Estimates from a network trained on simulations for real and hypothetical materials (not simulated directly)

With ML-r2SCAN with HSE06's shift, we obtain for a-As₂₆P₈Te₄₃Y₂₃ (remark: a learned potential made the glass; this method failed a lab check) an estimated Tauc bandgap Eg of 1.13 eV.

Calculations on a RuO₂/GaSb(100) stack with ML-r²SCAN yield an interface energy of -2.09 J/m².